Predictions of a model fitted to DFT

* Sr$_{3}$Sn$_{2}$O$_{7}$ [Cmmm, orthorhombic]: ML-r2SCAN+rVV10 predicted SOC-corrected minimum direct gap 3.2 eV
* NbSBr3 [Im-3m]: ML-r2SCAN+rVV10 predicted SOC-corrected minimum direct gap 1.5 eV
* ZnNiHg$_{2}$S$_{4}$ [Pcca, orthorhombic]: ML-r2SCAN+rVV10 predicted SOC-corrected minimum direct gap 0.7 eV
* ordered Sr$_{2}$ZnSn$_{0.5}$Ge$_{0.5}$Se$_{5}$ [P$\bar{1}$, triclinic]: ML-r2SCAN+rVV10 predicted SOC-corrected minimum direct gap 1.2 eV